# Learned estimates of DFT results for known or invented materials

When Ba$_2$Pd$_2$Pt$_4$P (No. 139) is calculated with ML-r2SCAN meta-GGA, the plasma frequency ω$_p$ is 3.48 eV.

We ran ML-r2SCAN meta-GGA on Hf6RuBi2 (P-62m) and found that its plasma frequency ω$_p$ is 3.21 eV.

When Hf3Pd12Al (R3m) is calculated with ML-r2SCAN meta-GGA, the plasma frequency ω$_p$ is 2.82 eV.

When ZrCuGe (Pnma) is calculated with ML-r²SCAN, from the Fermi surface, the average plasma frequency is 3.20 eV.

We ran ML-r2SCAN meta-GGA on ErSnSi (No. 189) and found that its plasma frequency ω$_p$ is 4.39 eV.

When Sr2CuAg (Pnnm) is calculated with ML-r2SCAN meta-GGA, the plasma frequency ω$_p$ is 3.56 eV.

We ran ML-r2SCAN meta-GGA on Sc$_2$RhZn$_3$ (No. 166) and found that its plasma frequency ω$_p$ is 4.65 eV.

When CaLaSb10 (Pmmm) is calculated with ML-r2SCAN meta-GGA, the plasma frequency ω$_p$ is 4.90 eV.